# Properties predicted by machine learning for possibly hypothetical materials (not simulated directly)

sodium zinc iodide Na2ZnI4 in Pnma, evaluated at temperature T = 300 K
functional: ML-r²SCAN+rVV10
monoisotopic lattice thermal conductivity: 0.5 W/(m·K)

RbMoO3F in P21/c, (2 1 0)-oriented surface, from the bulk band edges
functional: ML-HSE06
ionization potential: 8.5 eV

SrBi2RuO8 in P2/m
functional: ML-r²SCAN
remark: without LO-TO splitting
highest Γ-point phonon frequency: 649 cm-1

amorphous Ge29Si13Te34Se24
functional: ML-r²SCAN+D3
remark: a learned potential made the glass
E_form: -0.1 eV/atom

Cs6Mg6Bi3SbO2 in C2/c
functional: ML-r²SCAN+rVV10
E_form: -1.0 eV/atom

non-crystalline 67.5SiO2–32.5Y2O3 (mol%)
functional: ML-HSE06
remark: a learned potential made the glass
estimated band gap including tail states: 5.7 eV

cesium lanthanum protactinium sulfide Cs2LaPaS4 in P2/m
functional: ML-HSE06
estimated E_gap: 0.0 eV

C10H17 in P-1
functional: ML-HSE06
estimated E_gap: 5.0 eV